Machine-learning estimates, not calculations

We ran surrogate HSE06 hybrid DFT on In on Zr's site next to interstitial Cu in monoclinic ZrO2 in P21/c (remark: shallow levels aren't counted) and found that its (0/2−) CTL below the CBM is 0.44 eV.

We ran ML-predicted HSE06 hybrid DFT on a defect pair of Be at the In position and Be at the In position in cubic In<sub>2</sub>O<sub>3</sub> (remark: shallow levels aren't counted) and found that its (0/1−) CTL below the CBM is 0.9 eV.

When a defect pair of Nb at the In position and Sn at the In position in zinc-blende InP in F-43m, no. 216 is calculated with estimated HSE06 hybrid DFT (remark: shallow levels aren't counted), the (2+/1+) CTL below the CBM is 0.63 eV.

When a defect pair of Lu at the C position and a Fe interstitial in 3C-SiC is calculated with ML-estimated HSE06 hybrid DFT (remark: shallow levels aren't counted), the (3+/2+) CTL below the CBM is 1.89 eV.

When F on Ge's site next to interstitial Mn in zinc-blende SiGe in F-43m (an ordered alloy) is calculated with ML-HSE06 hybrid DFT (remark: shallow levels aren't counted), the (0/1−) CTL below the CBM is 0.07 eV.

When a defect pair of Lu at the La position and Mg at the Al position in rhombohedral LaAlO<sub>3</sub> is calculated with ML-HSE06 hybrid DFT (remark: shallow levels aren't counted), the (2+/1+) CTL below the CBM is 5.25 eV.

We ran ML-HSE06 hybrid DFT on In on Hf's site next to a vacancy of O in HfO2 in Pca21 (remark: shallow levels aren't counted) and found that its (2+/1+) CTL below the CBM is 5.74 eV.

When Cl on C's site next to interstitial F in C in Fd-3m is calculated with surrogate HSE06 hybrid DFT (remark: shallow levels aren't counted), the (0/1−) CTL below the CBM is 0.71 eV.